Estimates, from a fitted model

CrLu6O12 displays an ML-estimated temperature of fusion of 2096 K. Tm2Si2Sn2O9 displays an ML-estimated static dielectric constant of 19.2. KLaCdTe3 displays an ML-estimated band gap of 2.2 eV. K4Na2Co2O5 (P42/mnm) displays an ML-estimated lattice parameter c of 8.4 Å. Au0.75Pd0.25NdSn displays an ML-estimated elastic constant C44 of 55 GPa. ordered Hf0.75Zr0.25C displays an ML-estimated elastic constant C12 of 111 GPa. OsH8I6N2 displays an ML-estimated Debye temperature of 147 kelvin. Cs5Ti6NiSe27 displays an ML-estimated band gap of 2.0 eV. Ge3Y4 displays an ML-estimated elastic constant C11 of 150 GPa. SrReH9 displays an ML-estimated band gap of 3.9 eV. C5H3Mn2N4 displays an ML-estimated refractive index of 1.82. Rb2Cd(SeS3)2 displays an ML-estimated band gap of 2.2 eV. ZrTl2PbO4 displays an ML-estimated band gap of 2.5 eV. Na9V7O22 displays an ML-estimated static dielectric constant of 7.6. GaAsSe4 displays an ML-estimated bulk modulus B of 21.7 GPa. CaMg2P2 displays an ML-estimated band gap of 2.2 eV.